Learned estimates of DFT results for materials that may not exist (not calculations).

Formula	Functional	Remark	Result
In0.25Al0.75As/InP heterostructure grown on AlAs0.25P0.75(110)	ML-HSE06+SOC	this method failed a lab check	VBO (In0.25Al0.75As relative to InP) -0.01 eV
InAs0.625P0.375/GaAs0.4375Sb0.5625 heterostructure grown on Si(110)	ML-HSE06+SOC	this method failed a lab check	VBO (InAs0.625P0.375 relative to GaAs0.4375Sb0.5625) -0.52 eV
Al0.75Ga0.25N/In0.125Ga0.875N heterostructure grown on GaN(0001)	ML-HSE06+SOC	this method failed a lab check	VBO (Al0.75Ga0.25N relative to In0.125Ga0.875N) -0.59 eV
GaAs0.4375P0.5625/In0.1875Al0.5Ga0.3125As0.375P0.625 heterostructure grown on GaAs(110)	ML-HSE06+SOC	this method failed a lab check	VBO (GaAs0.4375P0.5625 relative to In0.1875Al0.5Ga0.3125As0.375P0.625) 0.35 eV
GaSb/In0.8125Al0.1875As heterostructure grown on InP(001)	ML-HSE06+SOC	this method failed a lab check	VBO (GaSb relative to In0.8125Al0.1875As) 0.87 eV
Al0.9375Ga0.0625Sb/In0.125Al0.875Sb heterostructure grown on In0.6875Al0.3125Sb(001)	ML-HSE06+SOC	this method failed a lab check	VBO (Al0.9375Ga0.0625Sb relative to In0.125Al0.875Sb) 0.01 eV
GaAs0.875P0.125/InP heterostructure grown on GaAs(001)	ML-HSE06+SOC	this method failed a lab check	VBO (GaAs0.875P0.125 relative to InP) 0.24 eV
Si0.71875Ge0.28125/In0.3125Al0.6875P on GaAs(001)	ML-HSE06+SOC	this method failed a lab check	VBO (Si0.71875Ge0.28125 relative to In0.3125Al0.6875P) 0.83 eV
Al0.8125Ga0.1875Sb/In0.4375Ga0.5625As0.375Sb0.625 heterostructure grown on InP(001)	ML-HSE06+SOC	this method failed a lab check	VBO (Al0.8125Ga0.1875Sb relative to In0.4375Ga0.5625As0.375Sb0.625) -0.17 eV
GaSb/Al0.4375Ga0.5625As0.25Sb0.75 heterostructure grown on InAs0.9375P0.0625(110)	ML-HSE06+SOC	this method failed a lab check	VBO (GaSb relative to Al0.4375Ga0.5625As0.25Sb0.75) 0.32 eV
In0.625Ga0.375As0.375P0.625/In0.1875Al0.8125As heterostructure grown on AlP(001)	ML-HSE06+SOC	this method failed a lab check	VBO (In0.625Ga0.375As0.375P0.625 relative to In0.1875Al0.8125As) 0.23 eV
In0.6875Ga0.3125As/In0.6875Al0.1875Ga0.125P heterostructure grown on InP(001)	ML-HSE06+SOC	this method failed a lab check	VBO (In0.6875Ga0.3125As relative to In0.6875Al0.1875Ga0.125P) 0.48 eV
In0.4375Ga0.5625As/GaP heterostructure grown on InP(001)	ML-HSE06+SOC	this method failed a lab check	VBO (In0.4375Ga0.5625As relative to GaP) 0.06 eV
Hg0.0625Mg0.9375Te/Cd0.875Mg0.125Te heterostructure grown on InAs0.1875Sb0.8125(001)	ML-HSE06+SOC	this method failed a lab check	VBO (Hg0.0625Mg0.9375Te relative to Cd0.875Mg0.125Te) -0.53 eV
In0.625Al0.375As0.875Sb0.125/Al0.125Ga0.875As0.25Sb0.75 heterostructure grown on InAs(001)	ML-HSE06+SOC	this method failed a lab check	VBO (In0.625Al0.375As0.875Sb0.125 relative to Al0.125Ga0.875As0.25Sb0.75) -0.47 eV
GaAs0.625P0.375/GaAs0.8125P0.1875 heterostructure grown on In0.3125Ga0.6875As(001)	ML-HSE06+SOC	this method failed a lab check	VBO (GaAs0.625P0.375 relative to GaAs0.8125P0.1875) -0.04 eV
Al0.9375Ga0.0625Sb/Zn0.3125Mg0.6875Te heterostructure grown on Al0.875Ga0.125Sb(001)	ML-HSE06+SOC	this method failed a lab check	VBO (Al0.9375Ga0.0625Sb relative to Zn0.3125Mg0.6875Te) 0.91 eV
InAs/In0.125Al0.875As0.125Sb0.875 on GaSb(001)	ML-HSE06+SOC	this method failed a lab check	VBO (InAs relative to In0.125Al0.875As0.125Sb0.875) -0.21 eV
In0.375Al0.625P/AlAs0.75Sb0.25 heterostructure grown on CdS(110)	ML-HSE06+SOC	this method failed a lab check	VBO (In0.375Al0.625P relative to AlAs0.75Sb0.25) -0.50 eV
AlP0.25Sb0.75/Hg0.6875Zn0.25Cd0.0625Se heterostructure grown on Hg0.3125Mg0.6875Se(001)	ML-HSE06+SOC	this method failed a lab check	VBO (AlP0.25Sb0.75 relative to Hg0.6875Zn0.25Cd0.0625Se) 0.44 eV
Zn0.125Cd0.875S/Hg0.0625Zn0.9375Se0.125Te0.875 heterostructure grown on GaSb(001)	ML-HSE06+SOC	this method failed a lab check	VBO (Zn0.125Cd0.875S relative to Hg0.0625Zn0.9375Se0.125Te0.875) -1.13 eV
In0.125Al0.875N/Al0.4375Ga0.5625N heterostructure grown on Al0.5Ga0.5N(10−10)	ML-HSE06+SOC	this method failed a lab check	VBO (In0.125Al0.875N relative to Al0.4375Ga0.5625N) -0.17 eV
Zn0.875Mg0.125Te/In0.1875Al0.125Ga0.6875Sb heterostructure grown on In0.4375Ga0.5625Sb(001)	ML-HSE06+SOC	this method failed a lab check	VBO (Zn0.875Mg0.125Te relative to In0.1875Al0.125Ga0.6875Sb) -0.71 eV
GaAs/In0.1875Ga0.8125P on GaAs0.5P0.5(001)	ML-HSE06+SOC	this method failed a lab check	VBO (GaAs relative to In0.1875Ga0.8125P) 0.57 eV
In0.125Al0.25Ga0.625N/Mg0.0625Zn0.9375O heterostructure grown on GaN(0001)	ML-HSE06+SOC	this method failed a lab check	VBO (In0.125Al0.25Ga0.625N relative to Mg0.0625Zn0.9375O) -0.08 eV
AlAs0.5625Sb0.4375/In0.25Ga0.75As0.25Sb0.75 heterostructure grown on In0.25Ga0.75As(110)	ML-HSE06+SOC	this method failed a lab check	VBO (AlAs0.5625Sb0.4375 relative to In0.25Ga0.75As0.25Sb0.75) -0.91 eV
Al0.5Ga0.5N/In0.0625Al0.25Ga0.6875N heterostructure grown on Al0.1875Ga0.8125N(10−10)	ML-HSE06+SOC	this method failed a lab check	VBO (Al0.5Ga0.5N relative to In0.0625Al0.25Ga0.6875N) -0.25 eV
Cd0.3125Mg0.6875S/Hg0.6875Zn0.3125S0.75Se0.25 heterostructure grown on GaP(110)	ML-HSE06+SOC	this method failed a lab check	VBO (Cd0.3125Mg0.6875S relative to Hg0.6875Zn0.3125S0.75Se0.25) -1.27 eV
GaSb/In0.0625Al0.8125Ga0.125As0.1875Sb0.8125 heterostructure grown on ZnTe(110)	ML-HSE06+SOC	this method failed a lab check	VBO (GaSb relative to In0.0625Al0.8125Ga0.125As0.1875Sb0.8125) 0.46 eV
In0.9375Al0.0625As0.75P0.25/Hg0.1875Cd0.8125S0.6875Se0.3125 on InP(001)	ML-HSE06+SOC	this method failed a lab check	VBO (In0.9375Al0.0625As0.75P0.25 relative to Hg0.1875Cd0.8125S0.6875Se0.3125) 0.91 eV
In0.5625Al0.25Ga0.1875As/AlAs0.5625Sb0.4375 heterostructure grown on InP(001)	ML-HSE06+SOC	this method failed a lab check	VBO (In0.5625Al0.25Ga0.1875As relative to AlAs0.5625Sb0.4375) -0.06 eV
InAs0.5625P0.4375/In0.9375Al0.0625P heterostructure grown on GaAs0.0625Sb0.9375(001)	ML-HSE06+SOC	this method failed a lab check	VBO (InAs0.5625P0.4375 relative to In0.9375Al0.0625P) 0.14 eV